Estimates for ideal, clean interfaces

Within ML-estimated r2SCAN+rVV10, Nb2GaC(0001) on V3S(110) is found to have an interface separation energy of 4.03 J m-2.
Within ML-estimated r2SCAN+rVV10, Ni3Sn4(100) on HfMo2(100) is found to have an interface separation energy of 4.04 J m-2.
rhombohedral CuAlO2(01-12) on B6P(10-11) was studied in ML-estimated r2SCAN+rVV10, where its interface separation energy equals 1.82 J m-2.
Li2Se(110) on NdS2(100) was studied in ML-estimated r2SCAN+rVV10, where its interface separation energy equals 0.71 J m-2.
InGaO3(0001) on Mg2SiO4(100) was studied in ML-estimated r2SCAN+rVV10, where its interface separation energy equals 1.13 J m-2.
Within ML-estimated r2SCAN+rVV10, C2/m Nb2Se(001) on Pm-3n Mo3Ga(110) is found to have an interface separation energy of 2.79 J m-2.
Within ML-estimated r2SCAN+rVV10, ZrPtGe(100) on Co2MnGa(110) is found to have an interface separation energy of 3.76 J m-2.
TaIrTe4(001) on WS2(0001) was studied in ML-estimated r2SCAN+rVV10 (remark: this method failed a lab check: work of separation), where its interface separation energy equals 0.26 J m-2.
hexagonal La(0001) on Bi2Te2S(0001) was studied in ML-estimated r2SCAN+rVV10 (remark: this method failed a lab check: work of separation), where its interface separation energy equals 1.81 J m-2.
Within ML-estimated r2SCAN+rVV10, La2BiO2(103) on In(001) is found to have an interface separation energy of 0.78 J m-2.
Bi3Se4(0001) on TaB2(10-11) was studied in ML-estimated r2SCAN+rVV10, where its interface separation energy equals 0.95 J m-2.
LiC(101) on BaMg2Bi2(10-11) was studied in ML-estimated r2SCAN+rVV10, where its interface separation energy equals 0.6 J m-2.
Within ML-estimated r2SCAN+rVV10, P63/mmc Mg(10-11) on P42/mnm MoO2(100) is found to have an interface separation energy of 2.16 J m-2.
Sn-terminated SrSnO3(010) with a Li(110) overlayer was studied in ML-estimated r2SCAN+rVV10 (remark: this method failed a lab check: a work of adhesion's change between two substrates), where its work of interfacial separation per unit area equals 3.09 J m-2.
P-62m TaN(10-10) on Pm-3m BaMoO3(111) was studied in ML-estimated r2SCAN+rVV10, where its interface separation energy equals 4.53 J m-2.
Within ML-estimated r2SCAN+rVV10, Pnma Ru4Si3(001) on P6/mmm YCo5(10-10) is found to have an interface separation energy of 4.5 J m-2.